Task: estimate the ML-r2SCAN, quasi-harmonic to first order result for V4Ni7Cu (P-3m1).
Answer: αV/3 at 300 K (r2SCAN) 10.6 ×10⁻⁶ K⁻¹

Q: What does ML-DFT (r2SCAN) give for a Ni3Mn gate electrode on HfO2 (remark: a learned potential made the glass)?
A: The unrelaxed work of adhesion is 1.93 J/m2.